Machine-learning estimates for real and hypothetical materials (not calculations)

Zr2MgAg3 [Pmmm] by ML-r2SCAN meta-GGA => estimated bandgap 0.00 eV
tin-arsenic-tellurium glass (14 at.% Sn, 52 at.% As and 34 at.% Te) by ML-r²SCAN+rVV10 (remark: a learned potential made the glass) => Young's modulus 25.5 GPa